Predictions of a model fitted to DFT for possibly hypothetical materials (not simulated directly):

We ran ML-r2SCAN with HSE06 band edges on the IrSi/α-Ga2O3(0001) interface (remark: this method failed a lab check) and found that its electron barrier is 0.73 eV.